Machine-learning estimates, not calculations

{"compound": "TiRe(111) (Pm-3m) grown on Hf2Te(001) (C2/m)", "method": "ML-predicted r2SCAN+rVV10", "W_sep [J/m2]": 2.6}
{"compound": "iron platinum (100) (P4/mmm) grown on rubidium calcium fluoride (110) (Pm-3m)", "method": "ML-predicted r2SCAN+rVV10", "remark": "this method failed a lab check: work of separation", "W_sep [J/m2]": 0.71}
{"compound": "cobalt(0001) in contact with Si-ended W5Si3-structured pentatungsten trisilicide (110)", "method": "ML-predicted r2SCAN+rVV10", "remark": "this method has passed no lab check, and failed one on pairs that react", "W_sep [J/m2]": 4.2}
{"compound": "chromium tetraboride (001) (Pnnm) grown on GST124(0001) (R-3m)", "method": "ML-predicted r2SCAN+rVV10", "remark": "this method failed a lab check: work of separation", "W_sep [J/m2]": 0.99}